NiZnPdF6 (P-31c, trigonal); ML-r2SCAN; Debye temperature from the first moment of the phonon density of states 507 K
W2CrAl (Immm, orthorhombic); ML-r2SCAN; density of states at the Fermi energy 0.268 per eV per atom